At ambient conditions the ML-estimated lattice parameter c of FeSF (P42/mnm) is 7.73 Å.